tetragonal ScLa4Te5 (I4/mmm, no. 139) | ML-r2SCAN+rVV10 | ε″ (interband, 3 eV) 2.65